Crystal	Symmetry	System	Theory	Remark	Defect formation energy E^f for a mid-gap Fermi level [eV]
IrAsS	P213	missing Ir atom (v_Ir), in the growth that favours it most	ML-r²SCAN with HSE06 band edges	further charges may be stable	2.99